| Formula | Space group | Method | E_form [eV/atom] |
|---|---|---|---|
| Li2Sn3SiAs4 | R3m, rhombohedral | ML-r²SCAN+rVV10 | -0.26 |